Estimated by a model fitted to DFT

ML-r²SCAN+rVV10 predicts that orthorhombic SrNb6O16(010) covered by cubic LaN(100) has a work of interfacial separation of 2.22 J/m².

ML-r²SCAN+rVV10 predicts that fluorite CaF2(110) covered by cubic SrTl(100) (remark: this method failed a lab check: work of separation) has a work of interfacial separation of 0.54 J/m².